Estimates, from a fitted model

ML-estimated formation enthalpy [eV/atom]
TeH<sub>8</sub>S<sub>8</sub> = -0.13
Ru<sub>4</sub>Lu (I4/m) = -0.10
Gd3Pt = -0.72
Ga<sub>3</sub>Y (Pm-3m) = -0.59
V<sub>2</sub>Y<sub>5</sub> = 0.03
P<sub>2</sub>S<sub>3</sub> = -0.25
ZnBr = -1.0
AuCsF<sub>4</sub> = -1.9